A fitted model's guesses for known or invented materials (not calculations):

According to ML-r2SCAN, Ni solute in Au at 600 K has a free energy of segregation to grain boundaries of -0.17 eV. At the ML-r²SCAN+rVV10 with HSE06 band edges level, the BaS₃(101)/MgO(100) heterojunction shows a valence offset (film less substrate) of 1.35 eV. According to ML-r2SCAN, tetragonal Sc₂Ti₃CuB₈ [P4/mbm] (remark: without LO-TO splitting) has a highest zone-center phonon frequency of 850 cm-1. At the ML-r2SCAN level, the (001) monoclinic ScAl₇N₈ surface [Cm] shows a surface energy of 2.13 J/m2.